orthorhombic LaYSe₃ (101) surface in Pnma, orthorhombic by ML-r²SCAN+rVV10 => surface energy per unit area 0.77 J/m^2
tetragonal Si₅Te₄ (310) surface in I4/m, tetragonal by ML-r2SCAN meta-GGA => surface energy per unit area 0.22 J/m^2
monoclinic Rb₈Al₂O₇ (010) surface in P2₁/c, monoclinic by ML-r2SCAN meta-GGA => surface energy per unit area 0.40 J/m^2
Sn3LaO4 in R-3m, (01-12) surface by ML-r2SCAN meta-GGA => surface energy per unit area 0.28 J/m^2
monoclinic BaCe(PO₄)₂ (001) surface in C2/m, monoclinic by ML-r2SCAN meta-GGA => surface energy per unit area 0.66 J/m^2
monoclinic LiIrBe₂ (100) surface in Cm, monoclinic by ML-r²SCAN+rVV10 => surface energy per unit area 1.50 J/m^2
La8Ag2TeAu4O4 in P42mc, (112) surface by ML-r2SCAN meta-GGA => surface energy per unit area 0.76 J/m^2
tetragonal MgZnS₂ (001) surface in P4̄m2, tetragonal by ML-r²SCAN+rVV10 => surface energy per unit area 0.83 J/m^2